{"formula": "Ba3SiO5", "sg": "I4/mcm", "case": "(100) slab, from the bulk band edges", "xc": "ML-r²SCAN", "VBM depth below vacuum [eV]": 2.56}
{"formula": "HfZr2GeSi6Te2", "sg": "Pmma", "xc": "ML-r²SCAN", "G [GPa]": 48.6}
{"formula": "β-AlGaO3/β-Al1.5In0.5O3 heterojunction on β-Al0.75Ga1.25O3(010)", "xc": "an ML model of a dielectric-dependent hybrid with spin–orbit coupling", "remark": "this method failed a lab check", "conduction-band edge of β-Al1.5In0.5O3 above that of β-AlGaO3 [eV]": -0.40}
{"formula": "TiPd3Ac3", "sg": "Cmcm", "xc": "ML-r²SCAN", "bulk modulus B [GPa]": 63}